All results below come from a machine-learned surrogate that estimates what the named method would give; none is a calculation or measurement. Some random noise has been added.

We consider CaGe (CrB type) on silicon(001) with an interstitial silver atom at the interface (remark: an idealized interface), for which the ML-predicted r2SCAN meta-GGA interface segregation energy (referenced to the dopant inside the semiconductor, negative if the best interface site attracts it) is -1.9 eV.
As for an extra boron atom between lattice sites at the boundary between germanium(111) and a film of Er5Si3 (Mn5Si3 type) (remark: an idealized interface), the segregation energy (energy change on moving the dopant from inside the semiconductor to its most stable interface site) with ML-predicted r2SCAN meta-GGA comes out at about -3.62 eV.
The table lists the ML-predicted r2SCAN meta-GGA best-site segregation energy for the gold interstitial at the junction of a-HfO2 and germanium(001) (remark: an idealized interface; a learned potential made the glass) as about -2.1 eV.
This section concerns substitutional indium on the Si site at an interface site in the Mn5Ge3 (Mn5Si3 type)/SiGe(110) stack (remark: an idealized interface), whose segregation energy (minimum dopant energy over interface sites minus its energy within the semiconductor) in ML-predicted r2SCAN meta-GGA is -1.1 eV.
In ML-predicted r2SCAN meta-GGA, the dopant segregation energy (positive if the dopant prefers the semiconductor interior to every interface site) associated with tellurium occupying one Si site sitting between the V3B2 film and the silicon(001) surface (remark: an idealized interface) is -2.2 eV.
